# ML estimates for possibly hypothetical materials (not calculations)

| compound | space group | method | remark | predicted band gap including spin-orbit coupling [eV] |
|---|---|---|---|---|
| Gd3GaO6 (gadolinium gallium oxide) | P21/c | ML-r²SCAN | - | 4.48 |
| Er-Zr-Sr compound ErZrSr2 | Pmc21 | ML-r²SCAN | 4f levels left out | 0.01 |
| Cu2MoO2(PO4)2 | C2/m | ML-r²SCAN+U | - | 2.30 |
| Cr4SiSe4 | C2/m | ML-r²SCAN+rVV10 | - | 0.00 |